Approximate values from a learned model for possibly hypothetical materials (not calculations):

We ran ML-DFT-r2SCAN on the Ca-Ga-Zn compound CaGa4Zn8 (I4/mmm, no. 139) and found that its interband imaginary permittivity ε″ at 5 eV is 3.24.

When La4Be2VPd12 (P63/mmc) is calculated with ML-DFT-r2SCAN, the interband imaginary permittivity ε″ at 5 eV is 7.74.

We ran ML-DFT-r2SCAN on Zr2NiAs2 (P63mc) and found that its interband imaginary permittivity ε″ at 5 eV is 10.4.

When SrLaPd2P2 (P-3m1) is calculated with ML-DFT-r2SCAN, the interband imaginary permittivity ε″ at 5 eV is 6.69.

When the Sr-Mg-Cu-Ga compound Sr2MgCu4Ga3 (P-4m2, no. 115) is calculated with ML-DFT-r2SCAN, the interband imaginary permittivity ε″ at 5 eV is 4.79.

We ran ML-DFT-r2SCAN on ZrTaB4 (Immm) and found that its interband imaginary permittivity ε″ at 5 eV is 9.7.

We ran ML-DFT-r2SCAN on Mg2PIrPt2Au3 (I4/mmm, no. 139) and found that its interband imaginary permittivity ε″ at 5 eV is 6.62.

When chromium manganese gallium nitride (CrMn6GaN2) (P4/mmm, no. 123) is calculated with ML-DFT-r2SCAN, the interband imaginary permittivity ε″ at 5 eV is 8.9.

We ran ML-DFT-r2SCAN on the La-Rh-Ca compound La2Rh5Ca4 (Fmmm, no. 69) and found that its interband imaginary permittivity ε″ at 5 eV is 5.97.

When La10Hf8N3 (P-62m) is calculated with ML-DFT-r2SCAN, the interband imaginary permittivity ε″ at 5 eV is 6.19.

When the Ta-Pd-Pt compound TaPd4Pt (C2/m, no. 12) is calculated with ML-DFT-r2SCAN, the interband imaginary permittivity ε″ at 5 eV is 7.39.

When the In-V-Ag compound In2V3Ag2 (Cmmm, no. 65) is calculated with ML-DFT-r2SCAN, the interband imaginary permittivity ε″ at 5 eV is 6.66.

We ran ML-DFT-r2SCAN on RuPd2Pt9 (P4/mmm) and found that its interband imaginary permittivity ε″ at 5 eV is 4.42.

We ran ML-DFT-r2SCAN on the Pd-Zn-In compound Pd6Zn5In (Cmmm, no. 65) and found that its interband imaginary permittivity ε″ at 5 eV is 6.18.

We ran ML-DFT-r2SCAN on the Hf-Mn compound HfMn2 (P6_3/mmc, no. 194) and found that its interband imaginary permittivity ε″ at 5 eV is 9.1.

When the La-Ir-Pt-In compound La3IrPt2In3 (P-62m, no. 189) is calculated with ML-DFT-r2SCAN, the interband imaginary permittivity ε″ at 5 eV is 8.6.

We ran ML-DFT-r2SCAN on vanadium chromium silicide (V6Cr5Si) (Immm, no. 71) and found that its interband imaginary permittivity ε″ at 5 eV is 9.7.

When the La-Pt-Cu compound LaPtCu (C2/m, no. 12) is calculated with ML-DFT-r2SCAN, the interband imaginary permittivity ε″ at 5 eV is 7.68.

We ran ML-DFT-r2SCAN on Ni8Pt6Ga (P-1) and found that its interband imaginary permittivity ε″ at 5 eV is 5.84.

When Te2Pt3Mg (P-3m1, no. 164) is calculated with ML-DFT-r2SCAN, the interband imaginary permittivity ε″ at 5 eV is 6.85.

We ran ML-DFT-r2SCAN on HfVGa8 (P4/nmm) and found that its interband imaginary permittivity ε″ at 5 eV is 10.7.

When the Ni-In-Ga compound NiInGa3 (P1, no. 1) is calculated with ML-DFT-r2SCAN, the interband imaginary permittivity ε″ at 5 eV is 5.82.

We ran ML-DFT-r2SCAN on the Cr-Ni-Ag compound CrNi6Ag (P4/mmm, no. 123) and found that its interband imaginary permittivity ε″ at 5 eV is 5.44.

When the Pd-Zn-Co compound Pd2Zn6Co (C2/m, no. 12) is calculated with ML-DFT-r2SCAN, the interband imaginary permittivity ε″ at 5 eV is 6.65.